Rough figures, taken from calculations and perturbed at random.

For the O_{C}-Ge_{C} complex in diamond (C), we find the approximate DFT (r2SCAN) lowest energy found relative to the nearest-neighbour configuration for defects 2.95 Å apart in charge state +2 to be 1.70 eV.
Applied to a vacancy of C next to interstitial H in 4H-SiC (P63mc), approximate hybrid DFT (HSE06) gives the (3+/1+) level relative to the valence band maximum as about 0.83 eV.
Approximate hybrid DFT (HSE06) predicts the (1+/0) level's depth below the conduction band minimum for the H_{i} defect in c-BN to be about 1.56 eV.
[approximate hybrid DFT (HSE06)] The metastable (2-/3-) level's depth below the conduction band minimum for Nb on Ti's site next to a vacancy of Ti in tetragonal SrTiO3 (I4/mcm) (remark: sensitive to the host's soft mode; the perfect host can distort, which the reference lacks; Nb_Ti–v_Ti can rearrange into a lower defect) is 2.46 eV.
The approximate PBE0 result for the (1+/0) level relative to the valence band maximum of the H_{i}-Li_{Be} complex in α-BeO is about 0.35 eV.
[approximate r2SCAN+rVV10 with HSE06 band edges] The conduction band step from MnTiO3 to NiWO4 for NiWO4(010)/MnTiO3(0001) is -1.02 eV.
